Learned estimates of DFT results for real and hypothetical materials

| Formula | Symmetry | Method | Predicted energy gap [eV] |
|---|---|---|---|
| MnCa3Ba3S7 | Pc, #7 | ML-r2SCAN meta-GGA | 2.15 |
| IrRuSb2Te2 | P1, #1 | ML-r2SCAN meta-GGA | 0.33 |